Cu<sub>2</sub>MnGeSeS<sub>3</sub> [Cm, #8], Cu monovacancy, at the chemical potential limit most favorable to the defect | ML-r²SCAN with HSE06 band edges (remark: further charges may be stable) | formation energy with the Fermi level at midgap 0.14 eV
Na<sub>4</sub>Si<sub>2</sub>S<sub>5</sub> [P-1, #2], interstitial H atom, at the chemical potential limit most favorable to the defect | ML-r²SCAN+rVV10 with HSE06 band edges (remark: further charges may be stable) | formation energy with the Fermi level at midgap 1.72 eV
K6O2IBr [P4/mmm], Te on I's site | an ML model of the study of a defect (r²SCAN, against HSE06's band edges, with one trapped carrier's self-interaction removed) (remark: further charges may be stable) | ΔH<sub>f</sub> of the defect at E<sub>F</sub> = E<sub>VBM</sub> + E<sub>g</sub>/2 in its most favorable growth limit 0.20 eV
TeS2 [P63/mmc], S on Te's site, in the growth that favours it most | ML-r²SCAN+rVV10 with HSE06 band edges (remark: further charges may be stable) | formation energy with the Fermi level at midgap 0.30 eV
RaSiN2 [Cmce], K on Ra's site, in the growth that favours it most | ML-r²SCAN with HSE06 band edges (remark: further charges may be stable) | formation energy with the Fermi level at midgap -0.26 eV
ordered AlAs<sub>0.5</sub>P<sub>0.5</sub> [P-4m2, #115], C incorporated on the As sublattice, at the chemical potential limit most favorable to the defect | ML-r²SCAN+rVV10 with HSE06 band edges (remark: further charges may be stable) | formation energy with the Fermi level at midgap 1.21 eV
Hf<sub>3</sub>SiO<sub>8</sub> [I-42m, #121], Al incorporated on the Hf sublattice, at the chemical potential limit most favorable to the defect | ML-r²SCAN with HSE06 band edges (remark: further charges may be stable) | formation energy with the Fermi level at midgap -0.11 eV
ZnSe (zinc(II) selenide) [F-43m, #216], Se self-interstitial, at the chemical potential limit most favorable to the defect | ML-r²SCAN+rVV10 with HSE06 band edges (remark: further charges may be stable) | formation energy with the Fermi level at midgap 2.47 eV
YIn<sub>7</sub>Al<sub>24</sub>P<sub>32</sub> [P-43m, #215], In-on-Y antisite defect, at the chemical potential limit most favorable to the defect | ML-r²SCAN+rVV10 with HSE06 band edges (remark: further charges may be stable) | formation energy with the Fermi level at midgap -0.10 eV
Sr<sub>5</sub>Ga<sub>6</sub>O<sub>14</sub> [P2<sub>1</sub>/c, #14], Ni incorporated on the Sr sublattice | an ML model of the study of a defect (r²SCAN, against HSE06's band edges) (remark: further charges may be stable) | ΔH<sub>f</sub> of the defect at E<sub>F</sub> = E<sub>VBM</sub> + E<sub>g</sub>/2 in its most favorable growth limit 1.37 eV
Ca<sub>3</sub>GeO<sub>5</sub> [P6<sub>3</sub>mc, #186], interstitial Li atom | an ML model of the study of a defect (r²SCAN, against HSE06's band edges) (remark: further charges may be stable) | ΔH<sub>f</sub> of the defect at E<sub>F</sub> = E<sub>VBM</sub> + E<sub>g</sub>/2 in its most favorable growth limit 0.80 eV
SnGeS3 [P21/c], interstitial Pd, in the growth that favours it most | ML-r²SCAN+rVV10 with HSE06 band edges (remark: further charges may be stable) | formation energy with the Fermi level at midgap 0.88 eV
Cd<sub>3</sub>SiO<sub>5</sub> (tricadmium silicate) [P4/nmm, #129], B incorporated on the Si sublattice, at the chemical potential limit most favorable to the defect | ML-r²SCAN with HSE06 band edges (remark: further charges may be stable) | formation energy with the Fermi level at midgap 1.39 eV
Ba<sub>2</sub>P<sub>2</sub>TeO<sub>9</sub> [P-1, #2], Cl incorporated on the O sublattice, at the chemical potential limit most favorable to the defect | ML-r²SCAN with HSE06 band edges (remark: further charges may be stable) | formation energy with the Fermi level at midgap 1.87 eV
CuBSe2 [Pna21], interstitial H | an ML model of the study of a defect (r²SCAN, against HSE06's band edges) (remark: further charges may be stable) | ΔH<sub>f</sub> of the defect at E<sub>F</sub> = E<sub>VBM</sub> + E<sub>g</sub>/2 in its most favorable growth limit 1.04 eV
Ni<sub>4</sub>ZnO<sub>5</sub> [C2/m, #12], Al incorporated on the Zn sublattice, at the chemical potential limit most favorable to the defect | ML-r²SCAN with HSE06 band edges (remark: further charges may be stable) | formation energy with the Fermi level at midgap 0.17 eV
Ca<sub>5</sub>Ga<sub>6</sub>O<sub>14</sub> [Cmc2<sub>1</sub>, #36], Cr incorporated on the Ga sublattice | an ML model of the study of a defect (r²SCAN, against HSE06's band edges) (remark: further charges may be stable) | ΔH<sub>f</sub> of the defect at E<sub>F</sub> = E<sub>VBM</sub> + E<sub>g</sub>/2 in its most favorable growth limit 0.61 eV
BiP<sub>2</sub>O<sub>6</sub>F [P2<sub>1</sub>, #4], Bi-on-F antisite defect, at the chemical potential limit most favorable to the defect | ML-r²SCAN with HSE06 band edges (remark: further charges may be stable) | formation energy with the Fermi level at midgap 2.37 eV
ZnGaInGeP<sub>4</sub> [I-4, #82], Si incorporated on the P sublattice | an ML model of the study of a defect (r²SCAN+rVV10, against HSE06's band edges, with one trapped carrier's self-interaction removed) (remark: further charges may be stable) | ΔH<sub>f</sub> of the defect at E<sub>F</sub> = E<sub>VBM</sub> + E<sub>g</sub>/2 in its most favorable growth limit 1.11 eV
InSbS [C2/m, #12], F incorporated on the S sublattice, at the chemical potential limit most favorable to the defect | ML-r²SCAN+rVV10 with HSE06 band edges (remark: further charges may be stable) | formation energy with the Fermi level at midgap 1.16 eV
BaMgF4 [Cmc21], Li on Mg's site, in the growth that favours it most | ML-r²SCAN with HSE06 band edges (remark: further charges may be stable) | formation energy with the Fermi level at midgap -1.52 eV
RhSbTe [P2<sub>1</sub>3, #198], As incorporated on the Te sublattice, at the chemical potential limit most favorable to the defect | ML-r²SCAN with HSE06 band edges (remark: further charges may be stable) | formation energy with the Fermi level at midgap 0.56 eV
SiSe2 [Ibam], N on Si's site | an ML model of the study of a defect (r²SCAN+rVV10, against HSE06's band edges) (remark: further charges may be stable) | ΔH<sub>f</sub> of the defect at E<sub>F</sub> = E<sub>VBM</sub> + E<sub>g</sub>/2 in its most favorable growth limit 3.43 eV
PbDyCuSe<sub>3</sub> [Pnma, #62], Sb incorporated on the Se sublattice | an ML model of the study of a defect (r²SCAN, against HSE06's band edges) (remark: further charges may be stable) | ΔH<sub>f</sub> of the defect at E<sub>F</sub> = E<sub>VBM</sub> + E<sub>g</sub>/2 in its most favorable growth limit 1.14 eV
MgMoO<sub>4</sub> (magnesium molybdate) [C2/m, #12], interstitial Se atom | an ML model of the study of a defect (r²SCAN, against HSE06's band edges) (remark: further charges may be stable) | ΔH<sub>f</sub> of the defect at E<sub>F</sub> = E<sub>VBM</sub> + E<sub>g</sub>/2 in its most favorable growth limit 3.01 eV
MgCd<sub>2</sub>S<sub>3</sub> [Cc, #9], As incorporated on the S sublattice | an ML model of the study of a defect (r²SCAN, against HSE06's band edges) (remark: further charges may be stable) | ΔH<sub>f</sub> of the defect at E<sub>F</sub> = E<sub>VBM</sub> + E<sub>g</sub>/2 in its most favorable growth limit 1.42 eV
CsNdMgTe<sub>3</sub> [Cmcm, #63], interstitial H atom, at the chemical potential limit most favorable to the defect | ML-r²SCAN+rVV10 with HSE06 band edges (remark: further charges may be stable) | formation energy with the Fermi level at midgap 1.74 eV
Mo2Se3S [P3m1], Ta on Mo's site, in the growth that favours it most | ML-r²SCAN+rVV10 with HSE06 band edges (remark: further charges may be stable) | formation energy with the Fermi level at midgap -0.35 eV
ScBO3 [R-3c], I on O's site, in the growth that favours it most | ML-r²SCAN with HSE06 band edges (remark: further charges may be stable) | formation energy with the Fermi level at midgap 3.40 eV
LaN (lanthanum nitride) [Fm-3m, #225], N self-interstitial, at the chemical potential limit most favorable to the defect | ML-r²SCAN with HSE06 band edges (remark: further charges may be stable) | formation energy with the Fermi level at midgap 1.71 eV
SrLaInO<sub>4</sub> [Pca2<sub>1</sub>, #29], Pd incorporated on the Sr sublattice, at the chemical potential limit most favorable to the defect | ML-r²SCAN with HSE06 band edges (remark: further charges may be stable) | formation energy with the Fermi level at midgap 1.74 eV
Tl<sub>3</sub>Ga<sub>9</sub>O<sub>2</sub>S<sub>13</sub> [P-6, #174], F incorporated on the S sublattice | an ML model of the study of a defect (r²SCAN, against HSE06's band edges) (remark: further charges may be stable) | ΔH<sub>f</sub> of the defect at E<sub>F</sub> = E<sub>VBM</sub> + E<sub>g</sub>/2 in its most favorable growth limit 0.43 eV